These calculated values have been blurred a little, so none is exact.

The approximate r²SCAN with HSE06 band edges data give the p-type SBH for V3Sb on Si(110) (remark: this method failed its lab check) as 0.13 eV.
Next is Cu_i at the Al<sub>0.25</sub>Ga<sub>0.75</sub>N/GaN(0001) heterointerface (2.85×10¹⁴ cm⁻²), where approximate r2SCAN puts the E<sub>seg</sub> (relative to bulk GaN) at 0.0 eV.
Our approximate HSE06 estimate of the migration barrier along [0 0 1] for Fe diffusing interstitially in HfO<sub>2</sub> (Pca2<sub>1</sub>, polar orthorhombic, neutral, unpaired electrons: 2) is 1.3 eV.
With approximate r2SCAN, the upper-bound estimate of the (1 0 0) in-plane migration energy barrier for vacancy-mediated Ge diffusion on the Al sublattice in Al<sub>2</sub>O<sub>3</sub> (C2/m, θ-phase, -2 charge state) is 3.23 eV.
